Approximate values from a learned model for materials that may not exist.

Within ML-r2SCAN+rVV10, amorphous In43Ga32Sn25 oxide (remark: a learned potential made the glass) is found to have a formation energy per atom of -1.84 eV/atom.
non-crystalline 38.6Al2O3-21.1Lu2O3-15.8La2O3-24.6TeO2 (mol%) was studied in ML-r2SCAN+rVV10 (remark: a learned potential made the glass), where its formation energy per atom equals -3.15 eV/atom.
Within ML-r2SCAN+rVV10, non-crystalline 59B2O3-21In2O3-20Ga2O3 (mol%) (remark: a learned potential made the glass) is found to have a formation energy per atom of -2.26 eV/atom.
non-crystalline Al0.65La0.23Hf0.12O1.077N0.322 was studied in ML-r2SCAN+rVV10 (remark: a learned potential made the glass), where its formation energy per atom equals -2.93 eV/atom.